Compound; Symmetry; Functional; Electronic permittivity
K3RuH7; #42; ML-r2SCANh; 2.89